Estimates from a network trained on simulations for materials that may not exist.

Within ML-r²SCAN, the a-SiO₂/a-HfO₂ heterostructure with a ternary oxide interlayer of 50 cation% Be and 50 cation% Mg (remark: a learned potential made the glass; this method failed a lab check; the HfO2 is largely crystalline) is found to have a threshold shift of -0.15 V.
Within ML-HSE, FrTiCl3 (space group Imma) is found to have an estimated band gap of 2.6 eV.
Within ML-r2SCAN with hybrid band edges, amorphous Y0.6Ho0.4O1.5 on 4H-SiC (remark: a learned potential made the glass; this method failed a lab check; 4f levels left out) is found to have an electron barrier of -0.2 eV.
Ba₉Al₃InS₁₂BrCl₅ (space group C2) was studied in ML-r2SCAN+rVV10, where its mean electron effective mass equals 1.0 electron masses.